Machine-learning estimates, not calculations

monoclinic HfO2, W_Hf-Cu_i pair; surrogate HSE06 (remark: shallow levels aren't counted); transition level above valence band (-2/-3): 5.36 eV